Estimates from a network trained on simulations for known or invented materials

When hexagonal La-Fe-V compound LaFe3V2 (space group #191) is calculated with ML-r2SCAN, the largest sphere-integrated spin magnetic moment is 2.52 Bohr magnetons.

We ran ML-r2SCAN on VMnPd3 (space group C2/c) and found that its largest sphere-integrated spin magnetic moment is 4.01 Bohr magnetons.

When Hf2MgVGaO7 (space group P-1) is calculated with ML-r2SCAN+U, the largest sphere-integrated spin magnetic moment is 1.89 Bohr magnetons.

We ran ML-r2SCAN on triclinic CuCr(SeO4)2 (space group #2) and found that its largest sphere-integrated spin magnetic moment is 2.36 Bohr magnetons.

We ran ML-r2SCAN on orthorhombic vanadium gold nitride V3AuN (space group #65) and found that its largest sphere-integrated spin magnetic moment is 1.11 Bohr magnetons.

When tetragonal Mg2CoSbO6 (space group #139) is calculated with ML-r2SCAN+U, the largest sphere-integrated spin magnetic moment is 3.04 Bohr magnetons.

We ran ML-r2SCAN on Hf4FePt5 (space group P4/mmm) and found that its largest sphere-integrated spin magnetic moment is 3.03 Bohr magnetons.

We ran ML-r2SCAN on AgIrTaO6 (space group P-31c) and found that its largest sphere-integrated spin magnetic moment is 0.90 Bohr magnetons.